Surrogate-model predictions

Fm-3m Ag (100)/I4122 CdAs2 (110) interface
functional: estimated r²SCAN+rVV10
remark: this method failed a lab check: work of separation
ideal work of separation: 1.16 J m⁻²

Fm-3m ThSe (100)/I4/m Ti4O5 (100) interface
functional: estimated r²SCAN+rVV10
ideal work of separation: 1.64 J m⁻²

P63/mmc PdTe (0001)/P63/mcm Zr5Al3C (0001) interface
functional: estimated r²SCAN+rVV10
ideal work of separation: 3.64 J m⁻²

Fm-3m Pb (111)/P63/mmc Ru2B3 (10-12) interface
functional: estimated r²SCAN+rVV10
ideal work of separation: 2.26 J m⁻²